Surrogate-model predictions for materials that may not exist

crystal & symmetry & functional & result \\
\hline
Sc2Mg4ZnIn & P4/mmm & ML-r2SCAN & ωp 4.37 eV \\
orthorhombic PdYZn & Cmcm, #63 & ML-r2SCAN & ωp 4.75 eV \\
tetragonal MnPt3Si4Zr2 & P-4m2, #115 & ML-r2SCAN & ωp 2.51 eV \\
hexagonal Nb2Si3Zr3 & P6_3/mcm, #193 & ML-r2SCAN & r2SCAN plasma frequency 2.63 eV \\
trigonal Ca5Co4GaSi5 & P-3m1, #164 & ML-r2SCAN & ωp 2.96 eV \\
MgScB4 & Cm & ML-r2SCAN & r2SCAN plasma frequency 4.43 eV \\
Cu3Ge2SbRu & Ama2 & ML-r2SCAN & ωp 3.83 eV \\
orthorhombic Bi3Ca4O11 & Amm2, #38 & ML-r2SCAN, from the Fermi surface & average Drude plasma frequency 1.62 eV \\
orthorhombic Bi2CaIn2Sn & Pmc2_1, #26 & ML-r2SCAN+rVV10 & ωp 3.16 eV \\
rhombohedral O3P2Zr8 & R-3m, #166 & ML-r2SCAN & r2SCAN plasma frequency 2.33 eV \\
orthorhombic AuBa2Te3 & Cmcm, #63 & ML-r2SCAN+rVV10 & ωp 1.79 eV \\
B6P2C9N3O5 & Cm & ML-r2SCAN & r2SCAN plasma frequency 1.83 eV \\
orthorhombic Pd2PtZr & Cmcm, #63 & ML-r2SCAN & ωp 3.15 eV \\
cubic Al5In4Y5Zr6 & Fm-3m, #225 & ML-r2SCAN & ωp 1.56 eV \\
monoclinic AuBa5Ge2Pd4Th & Cm, #8 & ML-r2SCAN & ωp 1.70 eV \\
Ca4BSi3 & Pmm2 & ML-r2SCAN, from the Fermi surface & average Drude plasma frequency 2.47 eV \\
tetragonal Ge2NdNi2 & P4/nmm, #129 & ML-r2SCAN & ωp 4.58 eV \\
HfMgScZn4Au8 & P21/c & ML-r2SCAN & ωp 5.03 eV \\
orthorhombic Ir2Ni2Pd6PtY8 & Immm, #71 & ML-r2SCAN & ωp 3.15 eV \\
trigonal Ag4CuLa2MgY2 & P-3m1, #164 & ML-r2SCAN & ωp 3.42 eV \\
orthorhombic O4PSc6 & Cmcm, #63 & ML-r2SCAN & ωp 2.56 eV \\
CaPd5As2 & I4/mmm & ML-r2SCAN & ωp 3.83 eV \\
rhombohedral CuMgY4Zn2 & R-3m, #166 & ML-r2SCAN & ωp 3.37 eV \\
tetragonal Cr4Si2Ti & I4_1/amd, #141 & ML-r2SCAN & ωp 2.11 eV \\
orthorhombic N4ScVZr2 & Cmmm, #65 & ML-r2SCAN & ωp 3.25 eV \\
ScCu4As & F-43m & ML-r2SCAN & ωp 2.29 eV \\
tetragonal AgCCa2Sc & P4/mmm, #123 & ML-r2SCAN & ωp 3.24 eV \\
tetragonal PaV44 & I4/mmm, #139 & ML-r2SCAN & ωp 3.23 eV \\
orthorhombic Ca2Li16MgN5 & F222, #22 & ML-r2SCAN & ωp 2.93 eV \\
hexagonal BaCa5Ge9Li3 & P6_3/m, #176 & ML-r2SCAN & ωp 1.80 eV \\
orthorhombic AlCNb3 & Cmcm, #63 & ML-r2SCAN, from the Fermi surface & average Drude plasma frequency 3.31 eV \\
tetragonal BaPt2Sb2 & P4/nmm, #129 & ML-r2SCAN & ωp 4.10 eV \\